formula  space group  functional  predicted least direct gap [eV]
Br1 F5 Mn3  Cmmm  ML-HSE  4.36
Pb3Sb8S15  C2/c  ML-r²SCAN+rVV10  1.66
Cs3 Cu1 S2  R-3c  ML-r²SCAN+rVV10  2.25
Ag1 F6 Pb1 Rb1  P312  ML-HSE  2.95
Cl7 Cs1 K2 Zn2  I4/mmm  ML-HSE  4.80
Ba1 Sb2 Se6 Sn1  C2/c  ML-r²SCAN+rVV10  0.95
Br5 Cd1 K2 Li1  Fd-3m  ML-r²SCAN+rVV10  3.17
Li2 Mo1 O4  P-1  ML-r²SCAN+U  4.60
Ca1 F8 Gd4 Hf4 Li3 Mg3 Na1 S16  C2  ML-HSE  3.14
As1 F3 Ga1 Mg1 O4 Zn1  C2/c  ML-HSE  3.70
F6 Sn1 Ti1  C2  ML-HSE  4.25
LuYAl2O6  Pmc21  ML-r²SCAN  6.32
Fe8 Nb2 Ni3 O22 Sr2  C2/m  ML-r²SCAN+U  1.99
IrMoBO6  P21/c  ML-HSE  1.44
Li2 Mg24 Mn3 Ni8 O38  P3m1  ML-r²SCAN+U  1.05
B1 Mo1 O3  R-3c  ML-GW (G0W0@HSE06)  4.22
Ru1 Si64  P-43m  ML-GW (G0W0@r²SCAN)  1.19
As1 In2 Te1  P-3m1  ML-HSE06+D3  0.66
Fe1 O6 P1 Sn1  P312  ML-r²SCAN  1.64
Na2TlSbTe3  P213  ML-GGA-PBEsol  1.16
K2Bi(ClO3)5  Aem2  ML-r²SCANh  5.45
LiLu2Mg3AgS7  P31c  ML-r²SCAN  2.72
Cd1 S2 Zn1  R3m  ML-HSE06+D3  2.52
Br7 P4 Sr1 Ta1 Te6  P1  ML-r²SCAN+rVV10  1.15
Ag2 Si1 Sr1 Te4  I-42m  ML-HSE  0.97
Cs2Al(HfO3)(AsO4)  P21/m  ML-HSE  5.51
As1 Ba2 Bi1 Mg1  Cmc21  ML-r²SCAN  1.01
Y3NiGaSe7  P63  ML-HSE  2.36
Cu3 Ge1 O13 P2 Te1  C2/m  ML-r²SCAN+U  1.88
Cl3 F2 O20 Sb15  I4/m  ML-r²SCAN  3.14
Sr3O2Se  P2/m  ML-r²SCAN+rVV10  2.79
KBeScTe3  C2/c  ML-r²SCAN+rVV10  1.16